Estimates, from a fitted model

# ML-estimated thermal conductivity [W m⁻¹ K⁻¹]; ML-estimated isotropic shear modulus [GPa]
Eu2FeLiO9Sn2 = 3.3 70
KGdW1.92Mo0.08O8 = 2.9 35.7
ZrSbRu = 9 60
Cu3NbS3.7Se0.3 = 3.2 25.8
InAs0.25Sb0.75 [F-43m, no. 216] = 6.5 23.6
Tl3AsC2S6 = 0.59 8.6
Zr0.97Ce0.03O2 = 6.4 88
Pr2Ge2O7 [C2/m] = 2.5 49.6
Ru0.8Ir0.2S1.95 [Pa-3, no. 205] = 15 120
OsCoSb = 17 72
K7Mo2Cl15 = 0.9 7.0
SrCoAs = 2.8 34.5
Li2ZrSe3 = 1.4 25.2
Ca0.2016Pb0.8064Mg0.984Fe0.005Mn0.003C2O6 = 2.3 39.8
LiN = 26 36.8
BaTe1.84O0.16 [I4/mcm, no. 140] = 0.8 16.9
Gd(InO2)3 = 6.5 62
Cu(NiSe)2 = 12 32.1
GeBeAs2 = 37 55
Ba0.14Sr0.86SnO3 = 3.4 91
TiSeO = 4.2 30.8
Bi4Nb2O11 [P-1, no. 2] = 1.4 46.9
ScSiS3 = 4.4 23.0
Li3TlF6 = 1.9 26.2